Please note that all values here are machine-learned estimates of the indicated method's results, not actual calculations or measurements. Some random noise has been added.

With ML-DFT (r2SCAN), the interfacial work of separation for RuAl(110) on rhenium diboride-type ReB<sub>2</sub>(11-20) with 6.7 atoms of chlorine per square nanometre where the two meet (remark: not checked against measurements) is about 0.44 J/m².
The ML-DFT (r2SCAN) value of the relaxed separation work for the interface between NiAl(110) and β-YF3-type YF<sub>3</sub>(010) containing zirconium at a coverage of 0.62 ML (remark: not checked against measurements) is about 0.9 J/m².
The ML-DFT (r2SCAN) prediction for the work of adhesion (energy per area to part the interface into relaxed surfaces, leaving the impurity where the energy is lower) of Ag(001)/bixbyite-type Sc<sub>2</sub>O<sub>3</sub>(110) with 2.9e14 atoms/cm² of hydrogen between film and substrate (remark: not checked against measurements) is 0.51 J/m².
The predicted relaxed work of separation (impurity left on the energetically preferred surface) for a film of Bi(0001) on HfO<sub>2</sub>(110) (polar orthorhombic hafnia type) with titanium impurities at 2.7e14 cm⁻² at the interface (remark: this method failed a lab check: a work of adhesion's change between two substrates), using ML-r2SCAN+rVV10, is 1.5 J/m².
For reference, the ML-r2SCAN+rVV10 impurity-modified work of separation for Cu(001) bonded to shcherbinaite-type V<sub>2</sub>O<sub>5</sub>(001) with 0.85 ML of chromium in between (remark: this method failed a lab check: a work of adhesion's change between two substrates) is 2.93 J/m².
[ML-r2SCAN+rVV10] The relaxed film-substrate work of separation for the interface between Ni(001) and TiO<sub>2</sub>(110) (rutile type) containing chlorine at an areal density of 9.1 nm^-2 (remark: this method failed a lab check: a work of adhesion's change between two substrates) is 0.53 J/m².
System: the Mg(0001)/Ti-ended 211 MAX-type Ti<sub>2</sub>AlN(0001) interface after the addition of 2.0 nitrogen atoms per square nanometre (remark: not checked against measurements); functional: ML-DFT (r2SCAN); impurity-modified work of separation: 2.5 J/m².
Entry for the RuAl(110)/In<sub>2</sub>O<sub>3</sub>(110) (bixbyite type) boundary decorated with chromium impurities at 1.1e15 cm⁻² (remark: not checked against measurements): ML-DFT (r2SCAN) relaxed film-substrate work of separation = 3.01 J/m².
We consider the Au(111)/Ta-ended ε-Fe2N-type Ta<sub>2</sub>N(0001) junction incorporating 0.38 ML of aluminum (remark: this method has passed no lab check, and failed one on pairs that react), for which the ML-r2SCAN+rVV10 relaxed work of adhesion is about 3.51 J/m².
For reference, the ML-r2SCAN+rVV10 relaxed interfacial work of separation for a layer of Au(001) on a substrate of rutile-type IrO<sub>2</sub>(100) with 1.1e15 oxygen atoms per square centimetre sandwiched between them (remark: this method has passed no lab check, and failed one on pairs that react) is 2.1 J/m².
The ML-r2SCAN+rVV10 number for the relaxed film-substrate work of separation of Pd(001)/rutile-type SnO<sub>2</sub>(101) with hydrogen impurities at 8.6e14 cm⁻² between film and substrate (remark: this method failed a lab check: a work of adhesion's change between two substrates) is 1.50 J/m².
Note that the ML-r2SCAN+rVV10 relaxed adhesion energy (work per area to split the interface, minimized over which surface keeps the impurity) for the Pd(001)/CrB-type VB(101) stack with 7.4e14 atoms/cm² of titanium between the layers (remark: this method has passed no lab check, and failed one on pairs that react) is about 3.98 J/m².
The predicted film-substrate work of separation (including relaxation, with the impurity remaining on the surface where it is more stable) for the Ni(001)/SiC(110) (zinc blende type) stack with 1/4 ML of magnesium between the layers (remark: not checked against measurements), using ML-DFT (r2SCAN), is 2.82 J/m².
In ML-DFT (r2SCAN), the interfacial work of separation associated with rock salt-type HfN(110) covered first with chlorine at a dose of 2.3e14 cm^-2 and then with Nb(110) (remark: not checked against measurements) is about 1.57 J/m².
In the case of Co(0001) on In<sub>2</sub>O<sub>3</sub>(11-20) (corundum type) with carbon at 1/2 monolayer coverage where the two meet (remark: not checked against measurements), the relaxed adhesion energy (work per area to split the interface, minimized over which surface keeps the impurity) from ML-DFT (r2SCAN) is about 1.7 J/m².
The predicted impurity-modified work of separation for Hf(0001) on FeSi-type CoSi(001) with 1 ML of nitrogen where the two meet (remark: not checked against measurements), using ML-DFT (r2SCAN), is 2.45 J/m².
Q: What is the ML-DFT (r2SCAN) work of separation (relaxed separated slabs minus the joined interface, per unit area, with the impurity on its preferred side) for Al(001) deposited over 5.6 atoms of magnesium per square nanometre on rock salt-type LiF(001) (remark: not checked against measurements)? A: about 0.4 J/m².
